{"compound": "Hf₄ZnP", "space_group": "No. 97", "method": "ML-PBEsol with spin–orbit coupling", "resistivity at 300 K [μΩ cm]": 50}
{"compound": "cubic CdS(111)A/BiFeO₃(112̄0) interface", "method": "ML-r2SCAN+rVV10", "remark": "this method failed a lab check", "work of separation [J/m²]": 1.1}
{"compound": "NbW₂Si₆", "space_group": "No. 21", "method": "ML-DFT (r2SCAN)", "plasma frequency [eV]": 2.9}
{"compound": "MnRhSb₆", "space_group": "No. 87", "method": "ML-DFT (r2SCAN)", "formation energy [eV per atom]": -0.2}
{"compound": "Sr₃Li₂AlIn₈", "space_group": "No. 38", "method": "ML-r2SCAN+rVV10", "estimated band gap [eV]": 0.0}
{"compound": "La₅Y₃N₈", "space_group": "No. 166", "method": "ML-hybrid DFT (HSE06)", "estimated band gap [eV]": 0.7}
{"compound": "CaMoO₄(001) covered by Hf(101̄0)", "method": "ML-r2SCAN+rVV10 with HSE06 band edges", "remark": "this method failed a lab check", "electron barrier [eV]": 0.4}
{"compound": "Rb₂Mg₃I₈", "space_group": "No. 8", "method": "ML-hybrid DFT (HSE06)", "electronic permittivity": 3.3}
{"compound": "CuPd(110)/Sr-ended SrHfO₃(010) interface", "method": "ML-r2SCAN+rVV10 with HSE06 band edges", "electron barrier [eV]": 3.0}
{"compound": "Si₂CN₄(100) covered by TiB₂(101̄2)", "method": "ML-r2SCAN+rVV10 with HSE06 band edges", "remark": "this method failed a lab check", "electron barrier [eV]": 2.8}
{"compound": "non-crystalline Ca₀.₅₁Cu₀.₃₄Ti₀.₁₅", "method": "ML-DFT (r2SCAN)", "remark": "a learned potential made the glass; the modulus is about 15% above a fully relaxed glass's", "Young's modulus [GPa]": 28}
{"compound": "BiScO₃/BaSnO₃ heterojunction, coherently strained to (001)-oriented AgTaO₃", "method": "an ML model of a dielectric-dependent hybrid with spin–orbit coupling", "remark": "this method failed a lab check", "hole barrier from the first layer into the second [eV]": 1.6}
{"compound": "V₃Hf in contact with amorphous HfO₂", "method": "ML-DFT (r2SCAN)", "remark": "a learned potential made the glass; this method failed a lab check", "effective work function [eV]": 3.6}
{"compound": "BaAg₂SnSe₃S(010) surface", "space_group": "No. 1", "method": "an ML model of the study of adsorption in HSE06+D4 (starting from r2SCAN+rVV10's structures)", "adsorption energy of CO by HSE06+D4 [eV]": -0.4}
{"compound": "Rh", "system": "isolated S solute atom", "method": "ML-DFT (r2SCAN)", "heat of solution from its element [eV]": 1.1}
{"compound": "B₀.₅₂Si₀.₃₁K₀.₁₇Ox glass", "method": "ML-r2SCAN+rVV10", "remark": "a learned potential made the glass", "formation energy [eV/atom]": -2.7}
{"compound": "Se₀.₇₅Te₀.₁₇Ag₀.₀₈ glass", "method": "ML-r2SCAN with HSE06's shift", "remark": "a learned potential made the glass; this method failed a lab check", "estimated Tauc gap [eV]": 0.8}
{"compound": "monolayer WSe2 on Sb(0001)", "method": "ML-r2SCAN+rVV10", "unrelaxed work of separation [J/m²]": 0.3}
{"compound": "Ni₂Pt₂Cu₅Au₁₁(115) surface", "space_group": "No. 123", "method": "an ML model of the study of adsorption in HSE06+D4 (starting from r2SCAN's structures)", "adsorption energy of H by HSE06+D4 [eV]": -0.6}
{"compound": "ScSb contact to 6H-SiC(0001̄)", "method": "ML-DFT (r2SCAN)", "interface energy [J/m²]": 1.7}
{"compound": "RbMgGaTe3", "space_group": "Pnnn", "method": "ML-r2SCAN+rVV10", "formation energy [eV per atom]": -0.9}
{"compound": "Si₀.₅₇Mg₀.₂₆Sc₀.₀₉Sr₀.₀₈Ox glass", "method": "ML-DFT (r2SCAN)", "remark": "a learned potential made the glass", "formation energy [eV/atom]": -3.0}
{"compound": "KAsO₃", "space_group": "No. 148", "method": "ML-PBE0", "formation energy [eV per atom]": -1.5}
{"compound": "YHfTiIr2", "space_group": "I-4m2", "system": "(112) surface", "method": "ML-DFT (r2SCAN)", "work function [eV]": 3.6}
{"compound": "YbBRuW2", "space_group": "P2/c", "method": "ML-DFT (r2SCAN)", "estimated band gap [eV]": 0.0}
{"compound": "Ag2Sc2TeS3", "space_group": "P31", "method": "ML-DFT (r2SCAN)", "mean electron effective mass [electron masses]": 1.0}
{"compound": "non-crystalline Co₀.₅₂Ni₀.₂₇P₀.₂₁", "method": "ML-DFT (r2SCAN)", "remark": "a learned potential made the glass", "formation energy [eV/atom]": -0.2}
{"compound": "GeVS₂", "space_group": "No. 194", "method": "ML-DFT (r2SCAN)", "plasma frequency [eV]": 4.0}
{"compound": "Dy₂O₃(110) covered by AcH₂(110)", "method": "ML-r2SCAN+rVV10 with HSE06 band edges", "remark": "this method failed a lab check; 4f levels left out", "electron barrier [eV]": 1.0}
{"compound": "Nb₃Cr₂Mn₇(0001) surface", "space_group": "No. 166", "method": "ML-RPBE", "adsorption energy of CO by RPBE [eV]": -2.0}
{"compound": "Bi(0001)/MgF₂(100) interface", "method": "ML-r2SCAN+rVV10 with HSE06 band edges", "electron barrier [eV]": 2.3}
{"compound": "Ti2GeTeC4", "space_group": "Cmm2", "method": "ML-DFT (r2SCAN)", "mean linear thermal expansion at 300 K [ppm/K]": 8}